Machine-learning estimates, not calculations

[surrogate r2SCAN+rVV10] orthorhombic Mo2C (010)/tetragonal CdGeAs2 (110) interface (remark: this method failed a lab check: work of separation): work of separation = 2.47 J/m²
[surrogate r2SCAN+rVV10] cubic Pd (111)/hexagonal LiO (0001) interface (remark: this method failed a lab check: work of separation): work of separation = 1.11 J/m²
[surrogate r2SCAN+rVV10] VN (110) covered by Ce (111) (remark: this method has passed no lab check, and failed one on pairs that react): work of separation = 3.81 J/m²
[surrogate r2SCAN+rVV10] F-43m YNiSb(100) on Cmce KO(110): work of separation = 0.93 J/m²
[surrogate r2SCAN+rVV10] ScN (001) covered by Au (001) (remark: this method failed its lab check): work of separation = 1.39 J/m²
[surrogate r2SCAN+rVV10] cubic TmTl (111)/hexagonal Li3As (10-10) interface (remark: this method failed a lab check: work of separation): work of separation = 1.17 J/m²
[surrogate r2SCAN+rVV10] Pa-3 PdSb2(100) on Fm-3m Rh(111): work of separation = 2.53 J/m²
[surrogate r2SCAN+rVV10] P63/mmc Er(0001) on I41/amd YPO4(100) (remark: this method failed a lab check: work of separation): work of separation = 1.59 J/m²
[surrogate r2SCAN+rVV10] cubic LaB6 (111)/hexagonal AlTi4N3 (0001) interface: work of separation = 3.97 J/m²
[surrogate r2SCAN+rVV10] hexagonal Dy (0001)/hexagonal Pd2Si (10-10) interface: work of separation = 3.8 J/m²
[surrogate r2SCAN+rVV10] Pm-3m YZn(110) on I-43d Y2C3(110): work of separation = 2.06 J/m²
[surrogate r2SCAN+rVV10] P6/mmm TiB2(0001) on Pnma CaTiO3(001) (remark: this method failed a lab check: work of separation): work of separation = 2.92 J/m²
[surrogate r2SCAN+rVV10] Cmcm ZrSi(010) on Fd-3m Si(100) (remark: this method failed a lab check: work of separation): work of separation = 3.32 J/m²
[surrogate r2SCAN+rVV10] cubic YNi2 (100)/cubic NaCl (100) interface (remark: this method failed a lab check: work of separation): work of separation = 0.44 J/m²
[surrogate r2SCAN+rVV10] tetragonal TiGa3 (112)/orthorhombic TaB (010) interface: work of separation = 4.19 J/m²
[surrogate r2SCAN+rVV10] cubic InTe (111)/rhombohedral KLaO2 (0001) interface (remark: this method failed a lab check: work of separation): work of separation = 0.42 J/m²